Surrogate-model predictions

monoclinic HfO2, Fe in place of one Hf atom paired with a N_O substitution
functional: estimated HSE06
remark: shallow levels aren't counted
-2/-3 ionization level above the VBM: 3.87 eV

crystalline InGaZnO4, with Ga and Zn ordered in rows, 1NN complex of one W atom in place of a host In atom with Hf substituting for Zn
functional: ML-predicted HSE06
remark: shallow levels aren't counted
transition level for +4/+3 relative to the VBM: 2.04 eV

BN (space group F-43m), nearest-neighbor pair of gallium in place of one nitrogen atom and arsenic on the boron site
functional: surrogate HSE06
remark: shallow levels aren't counted
ε(0/-1) − E_V: 4.81 eV

bulk 2H-WSe2, complex of substitutional Be on the W sublattice and Sn in place of one W atom
functional: ML-estimated HSE06
remark: shallow levels aren't counted
-2/-3 ionization level above the VBM: 1.39 eV

low quartz (SiO2), interstitial O atom with the Te-on-O substitution as its nearest neighbour
functional: estimated HSE06
remark: shallow levels aren't counted
+2/+1 thermodynamic level (from VBM): 0.89 eV

wurtzite AlN (space group P63mc), first-neighbour pair formed by the C_Al substitutional defect and B substituting for Al
functional: ML-HSE06
remark: shallow levels aren't counted
+2/+1 level, VBM-referenced: 0.69 eV

HfZrO4 (space group Pc), nearest-neighbour pair of In substituting for Zr and W occupying one Zr site, an ordered alloy
functional: estimated HSE06
remark: shallow levels aren't counted
transition level for -4/-5 relative to the VBM: 5.49 eV

β-Si3N4, Al-on-Si substitution next to substitutional Al on the Si site
functional: ML-HSE06
remark: shallow levels aren't counted
location of ε(+1/0) above the valence band edge: 0.02 eV

4H-SiC, Pt on C's site next to Pt on C's site
functional: estimated HSE06
remark: shallow levels aren't counted
thermodynamic charge transition level (0/-1) from the valence band: 2.23 eV

α-Al2O3, Al vacancy adjacent to the Li_Al substitutional defect
functional: ML-predicted HSE06
remark: shallow levels aren't counted
transition level above valence band (-4/-5): 2.96 eV

wurtzite ZnO, one F atom in an interstitial position in the first coordination shell of the V_Zn defect
functional: ML-estimated HSE06
remark: shallow levels aren't counted
energy of the -2/-3 transition above the valence band top: 2.31 eV

zinc-blende ZnSe, Ag on Zn's site next to In on Zn's site
functional: ML-HSE06
remark: shallow levels aren't counted
location of ε(+1/0) above the valence band edge: 0.13 eV

bixbyite In2O3, Ta in place of one In atom beside C substituting for O
functional: ML-predicted HSE06
remark: shallow levels aren't counted
ε(+4/+2) above the valence band maximum: 1.86 eV

rhombohedral LaAlO3, single Al interstitial next to substitutional Sn on the Al site
functional: estimated HSE06
remark: shallow levels aren't counted
transition level above valence band (+4/+2): 4.02 eV

antiferrodistortive SrTiO3, nearest-neighbour configuration of Si substituting for Sr and Cd occupying one Ti site
functional: surrogate HSE06
remark: shallow levels aren't counted
position of the 0/-2 level above the VBM: 3.13 eV

hexagonal La2O3 (space group P-3m1), F_O-Sr_La pair
functional: surrogate HSE06
remark: shallow levels aren't counted
transition level above valence band (0/-2): 5.11 eV

β-Ga2O3, nearest-neighbor pair of an extra, interstitial Ni atom and Re replacing a Ga atom
functional: surrogate HSE06
remark: shallow levels aren't counted
+2/+1 thermodynamic level (from VBM): 2.9 eV

m-ZrO2, 1NN complex of Re occupying one Zr site with an interstitial Ni atom
functional: estimated HSE06
remark: shallow levels aren't counted
0/-1 level relative to the VBM: 4.53 eV

hafnon (HfSiO4), complex of N at a site normally held by O and a single Mo atom replacing Hf at nearest-neighbour separation
functional: ML-predicted HSE06
remark: shallow levels aren't counted
energy of the +2/+1 transition above the valence band top: 1.19 eV

rutile GeO2, nearest-neighbor pair of a Zn_Ge substitution and substitutional As on the O sublattice
functional: surrogate HSE06
remark: shallow levels aren't counted
position of the +5/+3 level above the VBM: 0.59 eV

cubic diamond (C), Cr_i interstitial beside substitutional Mg on the C sublattice
functional: ML-predicted HSE06
remark: shallow levels aren't counted
thermodynamic 0/-1 level above the valence band: 4.08 eV

anatase TiO2 (space group I41/amd), N on O's site next to interstitial Ni
functional: ML-HSE06
remark: shallow levels aren't counted
transition level above valence band (0/-1): 3.34 eV

cubic Y2O3, nearest-neighbor pair of the O vacancy and a Cd_Y substitution
functional: ML-HSE06
remark: shallow levels aren't counted
transition level above valence band (-2/-3): 5.6 eV

diamond-cubic germanium (space group Fd-3m), vanadium interstitial defect neighboring substitutional N
functional: ML-HSE06
remark: shallow levels aren't counted
charge-state transition level (+1/0) referenced to the VBM: 0.25 eV

silicon, silicon interstitial beside an extra, interstitial nickel atom
functional: surrogate HSE06
remark: shallow levels aren't counted
location of ε(0/-1) above the valence band edge: 1.04 eV

cuprite Cu2O, Mg on Cu's site next to Mo on Cu's site
functional: estimated HSE06
remark: shallow levels aren't counted
thermodynamic +1/0 level above the valence band: 1.33 eV

molybdenite (MoS2) (space group P63/mmc), C_Mo-Si_Mo complex
functional: estimated HSE06
remark: shallow levels aren't counted
-1/-2 thermodynamic level (from VBM): 0.63 eV